Learned estimates of DFT results for real and hypothetical materials

compound & space group & theory & E$_{form}$ [eV per atom] \\
\hline
CuLuFeNbO6 & R3 & ML-r2SCAN+rVV10 & -2.49 \\